Output of a DFT surrogate for known or invented materials:

When Fe₅₅Cr₂₄B₂₁ glass (at.%) is calculated with ML-r²SCAN (remark: a learned potential made the glass), the volumetric mass density is 7.04 g/cm3.

We ran ML-r²SCAN on amorphous Ni49Si30Zr21 (remark: a learned potential made the glass) and found that its volumetric mass density is 6.95 g/cm3.

When amorphous Mo68Ti23K9 is calculated with ML-r²SCAN (remark: a learned potential made the glass), the volumetric mass density is 7.51 g/cm3.

We ran ML-r2SCAN+rVV10 on Si₀.₆₉Y₀.₂Ca₀.₁₁O₀.₇₆₈N₀.₆₈₁ glass (remark: a learned potential made the glass) and found that its volumetric mass density is 3.37 g/cm3.

We ran ML-r2SCAN+rVV10 on amorphous Si68P26Mg6 oxide (remark: a learned potential made the glass) and found that its volumetric mass density is 2.32 g/cm3.

When (Nb₂O₅)₀.₆₅₃(HfO₂)₀.₃₄₇ glass is calculated with ML-r2SCAN+rVV10 (remark: a learned potential made the glass), the volumetric mass density is 5.04 g/cm3.

When (In₂O₃)₀.₅₁₅(HfO₂)₀.₃₆₄(ZnO)₀.₁₂₁ glass is calculated with ML-r2SCAN+rVV10 (remark: a learned potential made the glass), the volumetric mass density is 7.47 g/cm3.

When Ag₂₀Ge₄₈Te₂₉Se₃ glass (at.%) is calculated with ML-r2SCAN+rVV10 (remark: a learned potential made the glass), the volumetric mass density is 6.20 g/cm3.

When Si₀.₉₆Al₀.₀₄O₀.₁₃₇N₁.₂₂₉ glass is calculated with ML-r2SCAN+rVV10 (remark: a learned potential made the glass), the volumetric mass density is 3.01 g/cm3.

When Mo₇₆N₂₄ glass (at.%) is calculated with ML-r²SCAN (remark: a learned potential made the glass), the volumetric mass density is 9.32 g/cm3.

When amorphous Ta38Si29Zr27Al6 oxide is calculated with ML-r2SCAN+rVV10 (remark: a learned potential made the glass), the volumetric mass density is 5.30 g/cm3.

When (CaO)₀.₅₈₂(Nb₂O₅)₀.₂₆₆(HfO₂)₀.₁₅₂ glass is calculated with ML-r2SCAN+rVV10 (remark: a learned potential made the glass), the volumetric mass density is 4.63 g/cm3.

When (HfO₂)₀.₇₁(La₂O₃)₀.₂₉ glass is calculated with ML-r2SCAN+rVV10 (remark: a learned potential made the glass), the volumetric mass density is 7.87 g/cm3.

We ran ML-r2SCAN+rVV10 on Ge₄₄Se₂₃S₃₃ glass (at.%) (remark: a learned potential made the glass) and found that its volumetric mass density is 3.91 g/cm3.

When amorphous Ag33Ga20Te37Se10 is calculated with ML-r2SCAN+rVV10 (remark: a learned potential made the glass), the volumetric mass density is 6.50 g/cm3.

We ran ML-r2SCAN+rVV10 on amorphous Ge37Te32Se31 (remark: a learned potential made the glass) and found that its volumetric mass density is 4.91 g/cm3.

When Mo₅₆Ti₁₆Ni₁₄Nb₁₄ glass (at.%) is calculated with ML-r²SCAN (remark: a learned potential made the glass), the volumetric mass density is 8.73 g/cm3.

When amorphous La55Zr39Hf6 oxide is calculated with ML-r2SCAN+rVV10 (remark: a learned potential made the glass), the volumetric mass density is 6.14 g/cm3.

When (Al₂O₃)₀.₅₂₇(SiO₂)₀.₃₃₆(ZrO₂)₀.₁₃₇ glass is calculated with ML-r2SCAN+rVV10 (remark: a learned potential made the glass), the volumetric mass density is 3.21 g/cm3.

We ran ML-r2SCAN+rVV10 on Ge₁₅Sb₃₂Te₃₁Se₂₂ glass (at.%) (remark: a learned potential made the glass) and found that its volumetric mass density is 5.52 g/cm3.

When amorphous Si66P28Ca6 oxide is calculated with ML-r2SCAN+rVV10 (remark: a learned potential made the glass), the volumetric mass density is 2.35 g/cm3.

When Ti₃₅Sb₃₂S₃₃ glass (at.%) is calculated with ML-r2SCAN+rVV10 (remark: a learned potential made the glass), the volumetric mass density is 4.79 g/cm3.

We ran ML-r2SCAN+rVV10 on amorphous La78Si18Ta4 oxide (remark: a learned potential made the glass) and found that its volumetric mass density is 5.89 g/cm3.

We ran ML-r2SCAN+rVV10 on Ge₂₄Si₂₃Sb₁₈Se₃₅ glass (at.%) (remark: a learned potential made the glass) and found that its volumetric mass density is 4.44 g/cm3.